Estimates for ideal, clean interfaces

ML-predicted r2SCAN+rVV10 gives the KAlF$_4$(001) [P4/mbm]/SiS$_2$(110) [Ibam] interface a work of separation of 0.11 J/m². ML-predicted r2SCAN+rVV10 predicts that Cmcm ZrSi(111) on Fm-3m Pt(110) has a work of separation of 4.52 J/m². ML-predicted r2SCAN+rVV10 gives the K$_2$HgO$_2$(001) [I4/mmm]/Sb$_2$S$_3$(100) [Pnma] interface a work of separation of 0.26 J/m². ML-predicted r2SCAN+rVV10 predicts that the W(110) [Pm-3n]/Ta$_6$S(100) [C2/c] interface has a work of separation of 5.89 J/m². ML-predicted r2SCAN+rVV10 gives C2/m Ni3Sn4(100) on I41md TaAs(103) a work of separation of 2.22 J/m². ML-predicted r2SCAN+rVV10 gives the W(100) [Pm-3n]/CoSn(10-10) [P6/mmm] interface a work of separation of 4.53 J/m². ML-predicted r2SCAN+rVV10 gives the AgInSe$_2$(110) [I-42d]/Xe(100) [Fm-3m] interface a work of separation of 0.17 J/m². ML-predicted r2SCAN+rVV10 predicts that the Mo$_3$Te$_4$(01-12) [R-3]/Bi$_2$Ru$_2$O$_7$(110) [Fd-3m] interface has a work of separation of 1.03 J/m². ML-predicted r2SCAN+rVV10 predicts that Fdd2 Y3Ge5(010) on P4/mmm TiAl(001) has a work of separation of 3.17 J/m². ML-predicted r2SCAN+rVV10 gives Pm-3m SrMg(100) on P42/mnm TaO2(100) a work of separation of 1.6 J/m². ML-predicted r2SCAN+rVV10 gives Pnma Co2Si(100) on R32 Ni3Se2(01-12) a work of separation of 2.38 J/m². ML-predicted r2SCAN+rVV10 gives the PdGe(011) [Pnma]/MoGe$_2$(100) [Pnma] interface a work of separation of 2.48 J/m².